1L-GaS on a PtTe electrode by ML-r²SCAN+rVV10 with HSE06 band edges (remark: this method failed a lab check) -> electron barrier 1.18 eV
1L-WSe2 on a Td-MoTe2 electrode by ML-r²SCAN+rVV10 with HSE06 band edges (remark: this method failed a lab check) -> electron barrier 1.21 eV
1L-Sb2Te3 on a TiN(110) electrode by ML-r²SCAN+rVV10 with HSE06 band edges (remark: this method failed a lab check) -> electron barrier -0.36 eV
monolayer GeSe on Rh(111) by ML-r²SCAN+rVV10 with HSE06 band edges (remark: this method failed a lab check) -> electron barrier 0.79 eV
monolayer WSe2 on Ru(11-20) by ML-r²SCAN+rVV10 with HSE06 band edges (remark: this method failed a lab check) -> electron barrier 0.87 eV
monolayer ZrSe3 on Ag(100) by ML-r²SCAN+rVV10 with HSE06 band edges (remark: this method failed a lab check) -> electron barrier 0.33 eV
1L-BiOCl on a NiAl(110) electrode by ML-r²SCAN+rVV10 with HSE06 band edges (remark: this method failed a lab check) -> electron barrier -0.01 eV
1L-PbI2 on a Rh(100) electrode by ML-r²SCAN+rVV10 with HSE06 band edges (remark: this method failed a lab check) -> electron barrier 1.19 eV
1L-WSe2 on a CoSi2(110) electrode by ML-r²SCAN+rVV10 with HSE06 band edges (remark: this method failed a lab check) -> electron barrier 0.86 eV
1L-InSe on a NiTe2 electrode by ML-r²SCAN+rVV10 with HSE06 band edges (remark: this method failed a lab check) -> electron barrier 0.55 eV
1L-MoSe2 on an In(001) electrode by ML-r²SCAN+rVV10 with HSE06 band edges (remark: this method failed a lab check) -> electron barrier 0.53 eV
1L-arsenene on a PtTe electrode by ML-r²SCAN+rVV10 with HSE06 band edges (remark: this method failed a lab check) -> electron barrier 1.10 eV
1L-ZrSe2 on a Hf(10-10) electrode by ML-r²SCAN+rVV10 with HSE06 band edges (remark: this method failed a lab check) -> electron barrier 0.40 eV
1L-MoS2 on a Tl(10-10) electrode by ML-r²SCAN+rVV10 with HSE06 band edges (remark: this method failed a lab check) -> electron barrier 0.24 eV
1L-PbI2 on a Co(0001) electrode by ML-r²SCAN+rVV10 with HSE06 band edges (remark: this method failed a lab check) -> electron barrier -0.04 eV
1L-antimonene on a TaN(100) electrode by ML-r²SCAN+rVV10 with HSE06 band edges (remark: this method failed a lab check) -> electron barrier 0.77 eV